Estimates for ideal, clean interfaces

ML-r2SCAN+rVV10 run on film of Zn(0001) on YNi2(111) finished: work of separation = 3.2 J/m²
ML-r2SCAN+rVV10 run on Pm-3m Ti3InN(111) on Fm-3m PaN(100) finished: work of separation = 2.6 J/m²